Machine-learning estimates, not calculations

When Be at the Ga position paired with interstitial Ni in GaN is calculated with estimated HSE, the pair binding energy (Be_Ga^{-1} + Ni_i^{0} ⇌ (Be_Ga–Ni_i)^{-1}, energy cost of separating the pair) is 0.61 eV.
We ran ML-predicted HSE on Sc at the Hf position paired with Se at the O position in HfO4Zr [Pc] (an ordered alloy) (remark: shallow levels aren't counted) and found that its transition level (-1/-3) above Ev is 5.57 eV.
We ran ML-predicted HSE on B at the Al position paired with La at the Al position in sapphire (Al2O3) (remark: shallow levels aren't counted) and found that its donor level (+1/0) above Ev is 1.28 eV.
We ran surrogate HSE on In at the Ga position paired with Zr at the Ga position in AsGa and found that its pair binding energy (In_Ga^{0} + Zr_Ga^{+1} ⇌ (In_Ga–Zr_Ga)^{+1}, energy cost of separating the pair) is 0 eV.
We ran surrogate HSE on Li at the Ga position paired with interstitial Na in β-Ga2O3 [C2/m] and found that its pair binding energy (Li_Ga^{0} + Na_i^{+1} ⇌ (Li_Ga–Na_i)^{+1}, energy cost of separating the pair) is 0.72 eV.
When Ag at the In position paired with Te at the O position in bixbyite In2O3 [Ia-3] is calculated with estimated HSE, the pair binding energy (Ag_In^{0} + Te_O^{+4} ⇌ (Ag_In–Te_O)^{+4}, energy cost of separating the pair) is 3.61 eV.
We ran ML-HSE on Be on Al's site next to interstitial Al in wurtzite AlN [P63mc] and found that its pair binding energy (p-type limit, EF = Ev, energy cost of separating the pair) is 2.79 eV.
When As at the Ga position paired with Sc at the Ga position in GaSb is calculated with estimated HSE, the pair binding energy (p-type limit, EF = Ev, energy cost of separating the pair) is 0.05 eV.
When K on Ga's site next to O on P's site in zinc-blende GaP [F-43m] is calculated with ML-HSE (remark: shallow levels aren't counted), the double acceptor level (-1/-2) above Ev is 2.19 eV.
We ran ML-estimated HSE on Y at the Hf position paired with a vacant Hf site in monoclinic HfO2 [P2_1/c] and found that its pair binding energy (Y_Hf^{-1} + Va_Hf^{+1} ⇌ (Y_Hf–Va_Hf)^{0}, energy cost of separating the pair) is 0.67 eV.
When Ta_i diffusion in monoclinic O2Zr (charge state +3) is calculated with ML-estimated r²SCAN, the migration barrier is 2.46 eV.
We ran estimated HSE on interstitial H next to interstitial Mn in 4H-SiC [P63mc] (remark: shallow levels aren't counted) and found that its donor level (+1/0) above Ev is 1.69 eV.